formula  symmetry  case  theory  ionization potential [eV]
K6InAs3  P21/c  (001) surface  ML-r²SCAN+rVV10  2.26